Rough figures, taken from calculations and perturbed at random

diamond cubic elemental silicon, In_Si–Li_i pair | approximate DFT-HSE06 | pair binding energy (energy released on pairing) for neutral pair from neutral constituents: 1.54 eV